Estimated by a model fitted to DFT

* Ni (001)/ZnF$_{2}$ (110): ML-predicted r²SCAN+rVV10 (remark: this method failed a lab check: a work of adhesion's change between two substrates) reversible work per unit area to separate the interface into two free surfaces 0.96 J/m²
* Pnma NiSi(001) on I41/a HfGeO4(001): ML-predicted r²SCAN+rVV10 (remark: this method failed a lab check: work of separation) work per unit area to separate the interface into two free surfaces 1.33 J/m²
* R-3m Ca2AsI(10-14) on P-4m2 InGaSb2(100) [zincblende (110)]: ML-predicted r²SCAN+rVV10 work per unit area to separate the interface into two free surfaces 0.6 J/m²
* P4/mmm CoPt (001)/I$\bar{4}$2d ZnGeP$_{2}$ (100) junction: ML-predicted r²SCAN+rVV10 (remark: this method failed a lab check: work of separation) work per unit area to separate the interface into two free surfaces 2.95 J/m²
* P2$_{1}$/m MoTe$_{2}$ (001)/Pnma PdSi (111) junction: ML-predicted r²SCAN+rVV10 work per unit area to separate the interface into two free surfaces 1.01 J/m²
* Pmc2$_{1}$ AlGaN$_{2}$ (010) [wurtzite (10-10)]/Fm$\bar{3}$m NdN (100) junction: ML-predicted r²SCAN+rVV10 work per unit area to separate the interface into two free surfaces 1.5 J/m²
* P2$_{1}$/m Ir$_{4}$Si$_{5}$ (100)/Pbam Pb$_{3}$O$_{4}$ (110) junction: ML-predicted r²SCAN+rVV10 (remark: this method failed a lab check: work of separation) work per unit area to separate the interface into two free surfaces 2.5 J/m²
* Fm$\bar{3}$m Pt (111)/Pnma Sn$_{2}$S$_{3}$ (001) junction: ML-predicted r²SCAN+rVV10 (remark: this method failed a lab check: work of separation) work per unit area to separate the interface into two free surfaces 1.44 J/m²
* R32 Ni$_{3}$Se$_{2}$ (10$\bar{1}$1)/Im$\bar{3}$m Na (111) junction: ML-predicted r²SCAN+rVV10 work per unit area to separate the interface into two free surfaces 1.13 J/m²
* Pnma Pt$_{3}$Ge$_{2}$ (100)/Pnma ZrPtGe (001) junction: ML-predicted r²SCAN+rVV10 work per unit area to separate the interface into two free surfaces 3.35 J/m²
* P6$_{3}$/mmc Mg (0001)/P6$_{3}$/mmc ZrNi$_{3}$ (10$\bar{1}$0) junction: ML-predicted r²SCAN+rVV10 work per unit area to separate the interface into two free surfaces 2.98 J/m²
* P4/mbm Ta3B2(100) on Cc Cu2SnS3(010): ML-predicted r²SCAN+rVV10 (remark: this method failed a lab check: work of separation) work per unit area to separate the interface into two free surfaces 3.14 J/m²
* P$\bar{4}$2$_{1}$c Pd$_{4}$Se (001)/P6$_{3}$/mmc Dy (10$\bar{1}$0) junction: ML-predicted r²SCAN+rVV10 work per unit area to separate the interface into two free surfaces 4.11 J/m²
* I4$_{1}$/amd YSi$_{2}$ (001)/Pm$\bar{3}$m TbMg (110) junction: ML-predicted r²SCAN+rVV10 work per unit area to separate the interface into two free surfaces 2.2 J/m²
* R3m MoS2(0001) on P-3m1 HfS2(0001): ML-predicted r²SCAN+rVV10 work per unit area to separate the interface into two free surfaces 0.28 J/m²
* Pm-3m HoHg(110) on Fm-3m GeTe(110): ML-predicted r²SCAN+rVV10 (remark: this method failed a lab check: work of separation) work per unit area to separate the interface into two free surfaces 1.61 J/m²
* P6$_{3}$mc BeO (0001)A/P$\bar{3}$1m SrSb$_{2}$O$_{6}$ (11$\bar{2}$0) junction: ML-predicted r²SCAN+rVV10 work per unit area to separate the interface into two free surfaces 2.5 J/m²
* Pm$\bar{3}$m YPt$_{3}$ (100)/Cmc2$_{1}$ Bi$_{2}$GeO$_{5}$ (110) junction: ML-predicted r²SCAN+rVV10 (remark: this method failed a lab check: work of separation) work per unit area to separate the interface into two free surfaces 2.08 J/m²
* Pm$\bar{3}$m HfRu (110)/Fm$\bar{3}$m CaSe (100) junction: ML-predicted r²SCAN+rVV10 (remark: this method failed a lab check: work of separation) work per unit area to separate the interface into two free surfaces 1.19 J/m²
* Fm-3m LaS(100) on F-43m GaSb(100): ML-predicted r²SCAN+rVV10 (remark: this method failed a lab check: work of separation) work per unit area to separate the interface into two free surfaces 1.5 J/m²
* P$\bar{6}$m2 WN (10$\bar{1}$0)/Pm$\bar{3}$m NbIr$_{3}$ (110) junction: ML-predicted r²SCAN+rVV10 work per unit area to separate the interface into two free surfaces 3.17 J/m²
* Pd (111)/Ni$_{2}$Si (101): ML-predicted r²SCAN+rVV10 (remark: this method has passed no lab check, and failed one on pairs that react) reversible work per unit area to separate the interface into two free surfaces 4.24 J/m²
* Re (0001)/CdF$_{2}$ (111): ML-predicted r²SCAN+rVV10 (remark: this method failed a lab check: a work of adhesion's change between two substrates) reversible work per unit area to separate the interface into two free surfaces 1.12 J/m²
* P4/nmm AgLaOS (001)/Cmcm AgCuS (110) junction: ML-predicted r²SCAN+rVV10 work per unit area to separate the interface into two free surfaces 1.64 J/m²
* Cmcm ZrSi$_{2}$ (010)/I4/mmm ZrAl$_{3}$ (001) junction: ML-predicted r²SCAN+rVV10 work per unit area to separate the interface into two free surfaces 3.01 J/m²
* Fd$\bar{3}$m PrPt$_{2}$ (110)/I4/mmm OsAl$_{2}$ (101) junction: ML-predicted r²SCAN+rVV10 (remark: this method failed a lab check: work of separation) work per unit area to separate the interface into two free surfaces 3.47 J/m²
* Imm2 Cu$_{2}$GeTe$_{3}$ (010)/Fm$\bar{3}$m ThGe (100) junction: ML-predicted r²SCAN+rVV10 work per unit area to separate the interface into two free surfaces 1.15 J/m²